Every entry in this file is a machine-learned estimate of what the listed functional would return, not a calculated or measured result. Some random noise has been added.

Turning to ZnO containing one Pt atom in an interstitial position and one Ni atom in place of a host Zn atom as nearest neighbours, the ML-estimated HSE06 binding energy (neutral pair relative to its separate neutral parts, positive if bound) amounts to 2.42 eV.
The binding energy (drop in energy from two distant neutral defects to one neutral pair) for a pair of adjacent defects in SiGe comprising S on the Ge sublattice and the Mg_Si substitutional defect, according to ML-estimated HSE06, is 3.0 eV.
The entry for one Mo atom in an interstitial position located at the Si(110)/NbB2 boundary (remark: an idealized interface) records the ML-estimated r2SCAN interfacial segregation energy (energy at the preferred interface site, taking the semiconductor interior as zero) as -1.6 eV.
Using ML-estimated HSE06, we find that the association energy (energy released on pairing, with all species neutral) for the nearest-neighbour pair of Sb occupying one N site and a single Bi atom replacing N in cubic BN is 1.43 eV.
Entry for one vanadium atom in an interstitial position paired with substitutional Re at nearest-neighbour distance in Ge: ML-estimated HSE06 pair binding energy (energy of the isolated neutral defects minus that of the neutral pair) = 2.40 eV.
Method: ML-estimated HSE06; property: binding energy (neutral pair relative to its separate neutral parts, positive if bound); structure: a single C interstitial immediately neighbouring the W-on-Ge substitution in SiGe; value: 2.0 eV.
With ML-estimated HSE06, the defect-pair binding energy (all species neutral, positive for attraction) for one Pt atom in place of a host Si atom directly beside Pt at an interstitial site in silicon is 1.5 eV.
Evaluating the association energy (energy released on pairing, with all species neutral) for the Mn_Si substitutional defect with one Br atom in place of a host Si atom as its nearest neighbour in silicon with ML-estimated HSE06 gives about 2.20 eV.
ML-estimated r2SCAN | the K(110)/Hf-ended HfB2(0001) (aluminium diboride structure) interface with Si at a dose of 1.4e15 cm^-2 (remark: not checked against measurements) | relaxed interfacial work of separation | 1.0 J/m²
We consider the In vacancy and N occupying one O site on neighbouring sites in crystalline InGaZnO4, with Ga and Zn ordered in rows, for which the ML-estimated HSE06 complex binding energy (sum of the two neutral formation energies minus that of the neutral pair) is 1.3 eV.
For a system consisting of the amorphous HfO2/Si3Ge(001) heterointerface hosting Fe at an interstitial site (remark: an idealized interface; a learned potential made the glass), the ML-estimated r2SCAN dopant segregation energy (best interface site relative to the semiconductor interior, negative if the interface is preferred) is 0.0 eV.
What does ML-estimated HSE06 give for the binding energy (energy released when two neutral defects form a neutral pair) of SiGe, ordered as zinc blende (the real alloy is random) with the B_Ge substitutional defect sitting right next to Mn substituting for Ge? about -0.05 eV.
We consider a complex of a single vanadium interstitial and a single Si atom replacing Al at nearest-neighbour separation in wurtzite AlN, for which the ML-estimated HSE06 complex binding energy (sum of the two neutral formation energies minus that of the neutral pair) is 0.8 eV.
Note on the Sr-on-In substitution directly beside the Pd_i defect in InP (F-43m): binding energy (drop in energy from two distant neutral defects to one neutral pair) with ML-estimated HSE06 is 1.5 eV.
The ML-estimated HSE06 functional places the association energy (energy released on pairing, with all species neutral) for the nearest-neighbour pair of a single Sb atom replacing Ge and a single H atom replacing Si in SiGe, ordered as zinc blende (the real alloy is random) at 1.88 eV.
Our ML-estimated r2SCAN estimate of the segregation energy (negative when the best interface site is more stable than a site inside the semiconductor) for substitutional Bi at the buried interface of Pt7Cu (relaxed from COD 9017665)-covered SiGe(110) (remark: an idealized interface) is -1.27 eV.
For the neutral binding energy (referenced to the two isolated neutral defects, positive if pairing is favoured) for the 1NN complex of C substituting for Ge with interstitial vanadium in germanium, the ML-estimated HSE06 value is 1.95 eV.
ML-estimated HSE06 predicts the pair binding energy (neutral charge states, negative if unbound) for a single Mn interstitial as a nearest neighbour of Ni on the Zn sublattice in ZnTe to be 1.56 eV.
